Estimates, from a fitted model

Columns: ML-estimated thermal conductivity κ [W/(cm K)]; ML-estimated Debye temperature [kelvins]; ML-estimated formation enthalpy per atom [eV per atom]; ML-estimated average volume per atom [Å³]; ML-estimated T_m [K]
CdGe0.4Sn0.6As2 is 0.0389 233 -0.13 26.5 948
Tm5Ge1.2S0.8Sb2 is 0.0228 240 -1.2 24.8 2067
YSnCu4 is 0.265 317 -0.33 15.77 1282
CuH2 is 0.059 412 0.13 7.43 599
YTe0.98As0.02 is 0.119 207 -1.7 28.6 2133
Ta2NiS6 is 0.084 261 -0.9 18.94 1548
Rb2ZrS3 is 0.0123 203 -1.7 30.2 1269
Cu3TaS3 is 0.0145 253 -0.63 18.00 1250